Estimates only: a machine-learned model predicted what each named method would give, and no value below is a calculation or measurement. Some random noise has been added.

For a system consisting of the nearest-neighbour configuration of P substituting for Ge and Ba at a site normally held by Si in SiGe (F-43m) (remark: all defects neutral), the surrogate HSE06 pairwise binding energy is 1.5 eV.
The surrogate HSE06 pairwise binding energy for a pair of adjacent defects in SrTiO3 comprising the N-on-O substitution and one Br atom in place of a host O atom (remark: all defects neutral) is about 2.5 eV.
Within surrogate r2SCAN, the separation energy per unit area (after relaxation, impurity kept on the side that minimizes the energy) for the Mo(110)-on-rock salt-type ZrC(110) interface carrying 1.1e15 atoms/cm² of P (remark: not checked against measurements) comes to 3.0 J/m².
Entry for the nearest-neighbour pair of one O atom in place of a host S atom and interstitial Cl in bulk 2H-WS2: surrogate HSE06 neutral-pair binding energy = about 0.88 eV.
Surrogate r2SCAN work of separation (relaxed, with the impurity staying on whichever surface gives the lower energy) for Cu(001) in contact with Al-ended V2AlC(0001) (211 MAX structure) across an interface containing 0.81 ML of O (remark: not checked against measurements): 0.8 J/m2.
This section concerns the nearest-neighbour pair of Zr at a site normally held by Cu and P at a site normally held by O in Cu2O (Pn-3m), whose neutral-pair binding energy in surrogate HSE06 is 1.87 eV.
Checked the surrogate r2SCAN interfacial dopant segregation energy for a single Fe interstitial at the buried interface of amorphous Sc0.9Al0.1O1.5-covered Si(001) (remark: an idealized interface; a learned potential made the glass) and got about -0.47 eV.
Within surrogate HSE06, the binding energy (neutral pair relative to its separate neutral parts, positive if bound) for the O monovacancy with Al at a site normally held by In as its nearest neighbour in InGaZnO4 comes to about -0.2 eV.
